Estimates, from a fitted model

For each compound: ML-estimated highest phonon frequency [meV]; ML-estimated thermal conductivity [W/m·K]; ML-estimated bulk modulus [GPa]; ML-estimated shear modulus [gigapascals]
GaHMgSi, 132 6.3 52 35.4
IW, 29.5 2.8 30.2 15.2
H7IO10Se, 346 1.2 19.4 10.5
Br2CGd2, 53.3 2.8 35.8 20.6
IrLa2NiO6, 80.4 3.1 170 49.9
AgF3K2, 33.7 1.5 39.7 16.1
CsNiO2, 89.2 2.6 47.7 19.8
ZnCsP3S9, 77.0 1.1 15.8 8.7
HfGeS4, 53.0 2.1 43.8 24.5
MoHO2, 216 15 146 64
OsC0.931Ir0.049, 91.1 30 358 167
SiV, 61.1 22 176 113
AsFeK, 35.6 5.0 35.2 20.4
Mg0.61Ni0.39Fe2O4, 86.0 6.9 179 68
DyTiSi0.2Ge0.8, 37.5 6.2 91 54
Cr0.34Mn0.66O3Sm, 82.6 2.4 167 73
SSn2.76Ge0.24, 27.8 7.7 40.6 16.9
As2CeCu, 25.6 7.3 86 43.4
Na3NbSe4, 37.1 0.9 22.0 8.4
W0.94Sn0.06, 31.8 32 302 134
LaC4, 242 30 107 65
RbPb2Cl5, 27.1 0.47 18.6 9.4
Mg0.29Fe0.71Cu2GeSe4, 36.6 1.8 64 23.5
O8SeTa2, 133 3.9 80 52
F4GaRb, 71.9 2.5 46.9 26.6
TiC0.14Br0.308N0.462, 83.4 14 159 89
NdMn0.15Co0.85O2.985, 82.8 3.1 170 76
IrO4V, 103 12 241 89
Rb3GaO8, 117 1.0 33.5 13.4
AgSi3Sr2, 49.1 2.0 62 40.9
O2SSr, 109 2.1 57 26.9
KO12Ta3Zr2, 116 2.4 114 59